Machine-learning estimates, not calculations

formula & symmetry & system & functional & result \\
\hline
zinc-blende SiGe & - & complex of Sn substituting for Si and a C_i interstitial, an ordered alloy & ML-HSE06 & complex binding energy with E_F at the conduction band's bottom 0.18 eV \\
wurtzite GaN & P63mc & Hf_Ga-Mg_Ga complex & ML-HSE06 & equilibrium binding energy at the valence band's top 0.41 eV \\
monoclinic ZrO2 & - & nearest-neighbour configuration of the Cl_O substitutional defect and substitutional P on the Zr site & ML-estimated HSE06 & binding energy of the complex formed via Cl_O(0) + P_Zr(-3) → Cl_O–P_Zr(-3) 1.69 eV \\
cubic Sc2O3 & - & W occupying one Sc site immediately neighbouring Ti on the Sc sublattice & ML-HSE06 & binding energy for E_F pinned at the conduction band's bottom 0.04 eV \\
bixbyite In2O3 & - & nitrogen replacing an oxygen atom beside chlorine replacing an oxygen atom & estimated HSE06 & binding energy, neutral complex from neutral partners 1.27 eV \\
Si-I & - & interstitial Cl next to interstitial Fe & surrogate HSE06 & association energy for Cl_i(+1) + Fe_i(+1) → Cl_i–Fe_i(+2) 0.01 eV \\
rutile GeO2 & - & nearest-neighbour configuration of an extra Cu atom between lattice sites and B substituting for Ge & surrogate HSE06 & charge-neutral pair binding energy 4.44 eV \\
alpha-quartz SiO2 & P3221 & complex of a single Se atom replacing O and the S-on-O substitution at nearest-neighbour separation & surrogate HSE06 & energy released by the reaction S_O(0) + Se_O(0) → S_O–Se_O(0) 0.14 eV \\